Properties predicted by machine learning (not simulated directly)

an ML model of the study of a defect (r2SCAN, against HSE06's band edges, with one trapped carrier's self-interaction removed) run on CuIn5S8 (F-43m), As on S's site (remark: further charges may be stable) finished: E_f(defect) at EF = (EV + EC)/2 for the most favorable chemical potentials = 1.1 eV
ML-r2SCAN+rVV10 run on ZrP2Se7(100) (Fddd), from the bulk band edges finished: VBM depth below vacuum = 5.9 eV
ML-r2SCAN with HSE06's shift run on glassy Ta24.7Ba3.7Al2.5O69.1 (remark: a learned potential made the glass; this method failed a lab check) finished: predicted Tauc band gap = 4.7 eV
ML-hybrid DFT (HSE06) run on glassy Y19.5Si14.6Sc4.2O55.5N6.2 (remark: a learned potential made the glass) finished: predicted Eg (with band tails) = 4.8 eV
ML-r2SCAN on a learned potential's paths run on RaGe2O5 (P-1), Ra vacancy hopping, ion charge: 2, path: the easiest finished: migration energy ΔEm = 2.0 eV
ML-r2SCAN with HSE06 band edges run on MgWO4 (P2/c), point defect Fe(Mg) (remark: further charges may be stable) finished: (1+/0) charge transition level above the VBM = 3.1 eV
ML-r2SCAN+rVV10 run on R-3m PtCoO2(01-12) on I-42d MgGeP2(001), fit 3 (remark: this method failed a lab check) finished: work of separation W_sep = 1.9 J/m^2
ML-r2SCAN+U+rVV10 run on CsScVCl6 (P4/mmm) finished: formation enthalpy = -2.2 eV atom⁻¹
ML-r2SCAN+rVV10 run on NiAl(110)/Pt2Si(100) interface (remark: this method failed a lab check) finished: work of separation W_sep = 3.2 J/m^2
ML-DFT (r2SCAN) run on crystalline Cu3Mo gate electrode on amorphous HfO2 (remark: a learned potential made the glass; this method failed a lab check) finished: eWF = 4.2 eV
ML-DD-RSH-CAM run on Be3WN4 (Pmn21), N vacancy (remark: further charges may be stable) finished: (0/1-) charge transition level above the VBM = 4.1 eV
ML-DFT (r2SCAN) run on BaTiS3 (Pnma) finished: modulus of elasticity in shear = 31 GPa